Approximate values from a learned model (not first-principles results)

Q: What does ML-r2SCAN meta-GGA give for La2InCu4Ga3 [P-4m2, tetragonal]?
A: The free-carrier plasma frequency is 4.78 eV.

Q: What does ML-r2SCAN+rVV10 with HSE06 band edges give for Li incorporated on the Cd sublattice (Li_Cd) in Cu2CdSiTe4 [I-42m, tetragonal] (remark: further charges may be stable)?
A: The acceptor ionization energy (0/-1) is 0.03 eV.

Task: estimate the ML-r2SCAN with HSE06 band edges result for Y on Ba's site in BaSr2O3 [P-3m1] (in the growth that favours it most) (remark: further charges may be stable).
Answer: energy of defect formation with the Fermi level at the gap centre -1.36 eV

Task: estimate the ML-r2SCAN meta-GGA result for an isolated Se solute atom in bcc Nb.
Answer: solution energy relative to the elemental solute -0.81 eV